Estimates from a network trained on simulations (not simulated directly).

| crystal | space group | functional | remark | predicted E<sub>g</sub> [eV] |
|---|---|---|---|---|
| AcDyIrO<sub>4</sub>F<sub>2</sub> | #5 | ML-HSE06 | 4f levels left out | 1.5 |
| GeTb2O4 | I-42d | ML-HSE06 | 4f levels left out | 3.5 |
| Al(NH<sub>3</sub>)<sub>2</sub>AsO<sub>4</sub> | #14 | ML-HSE06 | - | 6.1 |
| GaSbCaO<sub>5</sub> | #15 | ML-HSE06+D3 | - | 4.3 |
| ReS2O9Cl | P-1, No. 2 | ML-HSE06 | - | 3.7 |
| ThAl2 | P63/mmc | ML-HSE06 | - | 0.0 |
| NaCuPO<sub>4</sub> | #14 | ML-HSE06 | - | 3.9 |
| KPdNp<sub>2</sub>S<sub>4</sub> | #156 | ML-HSE06 | - | 0.0 |
| Na<sub>2</sub>Tl<sub>8</sub>Bi<sub>3</sub>F<sub>26</sub> | #225 | ML-HSE06 | - | 0.3 |
| K2BeTaS4 | P2 | ML-HSE06 | - | 1.1 |
| Mn6Ba11F | P1 | ML-HSE06 | - | 0.0 |
| KTl<sub>3</sub>Pa<sub>4</sub>O<sub>12</sub> | #2 | ML-HSE06 | - | 3.7 |